# Estimates from a network trained on simulations for known or invented materials (not simulated directly)

compound	symmetry	functional	remark	result
Ba0.5Pb0.5TiO3–Ba0.5Pb0.5Zr0.5Ge0.5O3 heterointerface, pseudomorphic on Sr0.5Pb0.5TiO3(001)	-	an ML model of a dielectric-dependent hybrid with spin–orbit coupling	this method failed a lab check	conduction band step from Ba0.5Pb0.5TiO3 to Ba0.5Pb0.5Zr0.5Ge0.5O3 1.47 eV
PrOI (001) [P4/nmm]/SrTiO3 (110) [Pm-3m] stack, lattice match 3	-	ML-r2SCAN+rVV10 with HSE06 band edges	4f levels left out	valence band step from SrTiO3 to PrOI 0.29 eV
Ba8Al8Te15S5	No. 65	ML-HSE06	-	clamped-ion dielectric permittivity ε(∞) 5.67
TbMg (110) [Pm-3m]/HfO2 (111) [Fm-3m] stack	-	ML-r2SCAN+rVV10 with HSE06 band edges	this method failed a lab check; 4f levels left out	φ_Bn 1.01 eV